| Compound | Symmetry | System | Functional | Remark | Result |
|---|---|---|---|---|---|
| β-Ga2O3(100) with a MgPd overlayer | - | - | ML-r2SCAN with HSE06 band edges | this method failed a lab check | electron injection barrier 0.15 eV |
| KNbO3/SrZrO3 (substrate: Sr0.5Pb0.5HfO3(001)) | - | - | an ML model of a dielectric-dependent hybrid+SOC | this method failed a lab check | valence band offset of KNbO3 with respect to SrZrO3 0.76 eV |
| Zr-Ti-Ba-O glass (cation ratio Zr:Ti:Ba = 66:28:6) | - | - | ML-r2SCAN meta-GGA | a learned potential made the glass | low-frequency dielectric constant 23.7 |
| Mn2HfAl(110) slab | No. 225 | - | ML-r2SCAN+rVV10 | - | γ_surf 2.02 J m-2 |
| Si(001) with a Hf5Sn3 overlayer, with interfacial Sb | - | - | ML-r2SCAN meta-GGA | - | interfacial energy 0.47 J m-2 |
| SeIr2B2 | No. 139 | - | ML-r2SCAN meta-GGA | - | bulk resistivity at room temperature 19.0 uOhm cm |
| V2Mo8Al | No. 12 | - | ML-r2SCAN meta-GGA | - | enthalpy of formation -0.08 eV/atom |
| orthorhombic HfSi(001) on rhombohedral GaF3(01-12) | - | - | ML-r2SCAN+rVV10 with HSE06 band edges | this method failed a lab check | electron injection barrier 1.00 eV |
| monolayer SnSe2/Fe(110) interface | - | - | ML-r2SCAN+rVV10 | - | unrelaxed interfacial cleavage energy 5.06 J m-2 |
| AlGaSb2(110) with an Ag3Sn overlayer | - | - | ML-r2SCAN with HSE06 band edges | this method failed a lab check | electron injection barrier 0.53 eV |
| Be2TeSe | No. 6 | missing tellurium atom, at the defect's most favorable μ limit | ML-r2SCAN+rVV10 with HSE06 band edges | further charges may be stable | defect formation energy E^f for a mid-gap Fermi level 3.44 eV |
| Cs2YbZnAs2 | No. 2 | - | ML-r2SCAN+rVV10 | - | estimated E_g 0.08 eV |